Learned estimates of DFT results for materials that may not exist

Task: estimate the ML-r2SCAN+rVV10 result for hexagonal La₃AgSnS₇ [P6₃] (remark: without LO-TO splitting).
Answer: top zone-centre optical mode 388 cm^-1

Task: estimate the ML-DFT-r2SCAN result for SrLi2F8 [I422] (remark: without LO-TO splitting).
Answer: top zone-centre optical mode 598 cm^-1

Task: estimate the ML-DFT-r2SCAN result for BaHgGeIrOF$_{10}$ [Imm2] (remark: without LO-TO splitting).
Answer: top zone-centre optical mode 813 cm^-1

Q: What does ML-DFT-r2SCAN give for the calcium nickel carbide Ca$_2$NiC$_4$ [Ibam] (remark: without LO-TO splitting)?
A: The top zone-centre optical mode is 1680 cm^-1.

Q: What does ML-DFT-r2SCAN give for the lithium niobium oxide Li$_3$NbO$_3$ [P2$_1$/c] (remark: without LO-TO splitting)?
A: The top zone-centre optical mode is 717 cm^-1.

Task: estimate the ML-DFT-r2SCAN result for the strontium gallium oxide Sr$_5$Ga$_6$O$_{14}$ [Cmc2$_1$] (remark: without LO-TO splitting).
Answer: top zone-centre optical mode 764 cm^-1

Q: What does ML-DFT-r2SCAN give for HfTi$_2$Cr$_2$SnO$_{14}$ [P$\bar{1}$] (remark: without LO-TO splitting)?
A: The top zone-centre optical mode is 1012 cm^-1.

Q: What does ML-DFT-r2SCAN give for ZrAsTe [Immm] (remark: without LO-TO splitting)?
A: The top zone-centre optical mode is 243 cm^-1.

Q: What does ML-DFT-r2SCAN give for RbNa$_3$Li$_{12}$Ge$_4$O$_{16}$ [I4/m] (remark: without LO-TO splitting)?
A: The top zone-centre optical mode is 809 cm^-1.

Task: estimate the ML-DFT-r2SCAN result for TlGa$_{25}$SbAs$_{25}$ [R3] (remark: without LO-TO splitting).
Answer: top zone-centre optical mode 265 cm^-1

Q: What does ML-DFT-r2SCAN give for Ag2In2Se3S [C2] (remark: without LO-TO splitting)?
A: The top zone-centre optical mode is 302 cm^-1.

Task: estimate the ML-DFT-r2SCAN result for Y$_3$Mg$_7$Ru intermetallic [P6$_3$/mmc] (remark: without LO-TO splitting).
Answer: top zone-centre optical mode 314 cm^-1

Q: What does ML-r2SCAN+rVV10 give for La2GeSe4 [Fd-3m] (remark: without LO-TO splitting)?
A: The top zone-centre optical mode is 192 cm^-1.

Task: estimate the ML-r2SCAN+U result for LiMnPO4 [Cmcm] (remark: without LO-TO splitting).
Answer: top zone-centre optical mode 1101 cm^-1

Task: estimate the ML-HSEsol result for BaZnS2 [Pnma] (remark: without LO-TO splitting).
Answer: top zone-centre optical mode 386 cm^-1

Task: estimate the ML-DFT-r2SCAN result for the rubidium lithium zinc oxide RbLiZn$_2$O$_3$ [P4$_2$/mnm] (remark: without LO-TO splitting).
Answer: top zone-centre optical mode 643 cm^-1

Task: estimate the ML-DFT-r2SCAN result for the strontium phosphide Sr$_3$P$_{14}$ [P2$_1$/c] (remark: without LO-TO splitting).
Answer: top zone-centre optical mode 468 cm^-1

Q: What does ML-r2SCAN+U give for Ba$_2$V$_3$O$_8$(OH) [P2$_1$/m] (remark: without LO-TO splitting)?
A: The top zone-centre optical mode is 3329 cm^-1.

Q: What does ML-DFT-r2SCAN give for AcAlTeO$_6$ [P$\bar{3}$1c] (remark: without LO-TO splitting)?
A: The top zone-centre optical mode is 754 cm^-1.

Q: What does ML-r2SCAN+rVV10 give for NaBiB$_2$O$_5$ [P1] (remark: without LO-TO splitting)?
A: The top zone-centre optical mode is 1412 cm^-1.

Q: What does ML-DFT-r2SCAN give for sodium selenate (Na$_2$SeO$_4$) [Fddd] (remark: without LO-TO splitting)?
A: The top zone-centre optical mode is 894 cm^-1.

Q: What does ML-DFT-r2SCAN give for the neodymium copper telluride Nd$_4$CuTe$_3$ [Pm$\bar{3}$m] (remark: without LO-TO splitting)?
A: The top zone-centre optical mode is 156 cm^-1.

Task: estimate the ML-DFT-r2SCAN result for C$_{11}$H$_{13}$CuNO$_6$ [R3] (remark: without LO-TO splitting).
Answer: top zone-centre optical mode 3406 cm^-1

Task: estimate the ML-HSEsol result for the barium strontium telluride BaSr$_4$Te$_5$ [C2/m] (remark: without LO-TO splitting).
Answer: top zone-centre optical mode 146 cm^-1

Task: estimate the ML-DFT-r2SCAN result for triclinic In₃DyTb₂Si₃O₁₅ [P1̄, #2] (remark: without LO-TO splitting).
Answer: top zone-centre optical mode 993 cm^-1

Q: What does ML-DFT-r2SCAN give for LuNbO4 [C2/c] (remark: without LO-TO splitting)?
A: The top zone-centre optical mode is 804 cm^-1.

Q: What does ML-DFT-r2SCAN give for the barium bismuth oxide Ba$_2$Bi$_2$O$_5$ [C2/m] (remark: without LO-TO splitting)?
A: The top zone-centre optical mode is 587 cm^-1.

Q: What does ML-DFT-r2SCAN give for NbP$_3$H$_4$F$_{16}$ [P1] (remark: without LO-TO splitting)?
A: The top zone-centre optical mode is 2605 cm^-1.

Task: estimate the ML-DFT-r2SCAN result for rhombohedral ScTaNi₂Ge₇ [R-3m] (remark: without LO-TO splitting).
Answer: top zone-centre optical mode 292 cm^-1

Q: What does ML-DFT-r2SCAN give for C$_{14}$H$_{16}$CoO$_9$ [P$\bar{1}$] (remark: without LO-TO splitting)?
A: The top zone-centre optical mode is 3421 cm^-1.

Q: What does ML-DFT-r2SCAN give for the lithium magnesium indium selenide LiMg$_2$InSe$_4$ [Cm] (remark: without LO-TO splitting)?
A: The top zone-centre optical mode is 363 cm^-1.

Task: estimate the ML-DFT-r2SCAN result for the yttrium copper germanide YCuGe [P6$_3$/mmc] (remark: without LO-TO splitting).
Answer: top zone-centre optical mode 237 cm^-1